# Estimates from a network trained on simulations for real and hypothetical materials (not first-principles results)

ML-r2SCAN+D4 run on CCl4GaOTl (space group P-1, #2) finished: formation energy = -1.24 eV atom⁻¹
ML-r2SCAN+rVV10 run on 2L-Mn2ITe2 (remark: this method failed a lab check) finished: W_sep = 0.329 J m⁻²
ML-r²SCAN run on Cd2Cl5Mg7RbS7 (space group Cmcm, #63) (remark: without LO-TO splitting) finished: highest optical phonon frequency at Γ = 408 cm⁻¹
ML-GGA-PBEsol run on TbRe2 (space group P63/mmc) finished: electrical resistivity at 300 K = 57 micro-ohm cm
ML-r2SCAN+rVV10 run on N4Sn3 (space group I-43d, #220) finished: G = 62 GPa
ML-r2SCAN+rVV10 run on amorphous Si73P20In7 oxide (remark: a learned potential made the glass) finished: Young's modulus of elasticity = 60 GPa
ML-r²SCAN run on Al24FeGa7N32 (space group Cm, #8) finished: εs = 9.0
ML-HSE run on Be2Ge2STe3 (space group R-3m, #166) finished: estimated Eg = 0.94 eV
ML-r2SCAN+U+rVV10 run on ClHOZr(100) surface (space group Pnma, #62), from the bulk band edges finished: ionisation energy = 7.42 eV
ML-r2SCAN+rVV10 with HSE06 band edges run on YTaO4 (001) on top of BP (110) finished: valence-band offset (YTaO4 minus BP) = -3.67 eV
ML-r2SCAN+rVV10 run on single-layer GaS in contact with Pt (111) finished: rigid work of separation = 0.82 J m⁻²
ML-r²SCAN run on Cs2KMgInSn3 (space group P212121), at 300 K finished: κ_lat without phonon-isotope scattering = 0.316 W/(m K)
an ML model of a learned potential run on amorphous Ge0.15Sb0.04Te0.68Se0.13 finished: ρ = 5.32 g cm⁻³
ML-r²SCAN run on Nb3La deposited on amorphous ZrO2 (remark: a learned potential made the glass) finished: unrelaxed work of adhesion = 3.05 J m⁻²
ML-r²SCAN run on BiCaLa2Sc3Te10 (space group P-1, #2) finished: clamped-ion permittivity ε∞ computed with the r2SCAN functional = 9.7
ML-r²SCAN run on KPS2 (space group C2/c, #15) finished: clamped-ion permittivity ε∞ computed with the r2SCAN functional = 3.71
an ML model of a dielectric-dependent hybrid + SOC run on Ba0.5Ca0.5Hf0.25Sn0.75O3/Ca0.5Pb0.5Zr0.5Hf0.5O3 heterojunction (substrate: PrScO3(001)) (remark: this method failed a lab check) finished: valence-band offset (Ba0.5Ca0.5Hf0.25Sn0.75O3 minus Ca0.5Pb0.5Zr0.5Hf0.5O3) = -1.75 eV
ML-r2SCAN+rVV10 run on amorphous H41Te59 (remark: a learned potential made the glass) finished: Young's modulus of elasticity = 23.7 GPa
ML-r²SCAN run on AuBe3Ce4PbPt3 (space group P6_3/mmc, #194) finished: electrical resistivity at 300 K = 84 micro-ohm cm
ML-r²SCAN run on HfKLiSe3(100) surface (space group Pnma, #62) finished: ionisation energy = 3.48 eV
an ML model of a dielectric-dependent hybrid + SOC run on CaHfO3/PbSnO3 on PbSnO3(001) (remark: this method failed a lab check) finished: valence-band offset (CaHfO3 minus PbSnO3) = -0.96 eV
ML-r²SCAN run on NiH2 (space group P6/mmm), (10-12) surface finished: γ_surf = 0.72 J m⁻²
ML-r²SCAN run on GaGe2O6Rb (space group C2/c, #15) finished: clamped-ion permittivity ε∞ computed with the r2SCAN functional = 3.05
ML-r2SCAN+rVV10 with HSE06 band edges run on BaCd2P2 (space group P-3m1, #164), Y_Ba center (remark: further charges may be stable) finished: (0/+) level relative to the valence band maximum = 1.44 eV
ML-r²SCAN run on amorphous In36Al31Sn17Zn16 oxide (remark: a learned potential made the glass) finished: dielectric constant κ (static) = 13.2
ML-r²SCAN run on AuLa2Pt4Sb3 (space group P-4m2, #115) finished: estimated Eg = 0.00 eV
ML-r²SCAN run on Er2OsPd (space group Fm-3m, #225) (remark: 4f levels left out) finished: estimated Eg = 0.00 eV
ML-r²SCAN run on Zr3Cu4Si2/Si (100) interface finished: interface energy = 0.65 J m⁻²
an ML model of a dielectric-dependent hybrid + SOC run on KxNa1−xTaO3 (x = 0.5)/Sr0.5Pb0.5Hf0.25Ti0.75O3 heterojunction (substrate: CaSn0.25Ti0.75O3(001)) (remark: this method failed a lab check) finished: conduction-band offset (Sr0.5Pb0.5Hf0.25Ti0.75O3 minus K0.5Na0.5TaO3) = -0.09 eV
ML-HSE run on C2CrO5 (space group C2/c, #15) finished: εs = 5.09
ML-r²SCAN run on BeMgO4Zn2 (space group P4mm, #99) (remark: without LO-TO splitting) finished: highest optical phonon frequency at Γ = 760 cm⁻¹
an ML model of the study of adsorption in HSE06 (starting from r2SCAN's structures) run on BiPt5Se3(010) surface (space group Pc, #7) finished: Ead of H using HSE06 = -0.49 eV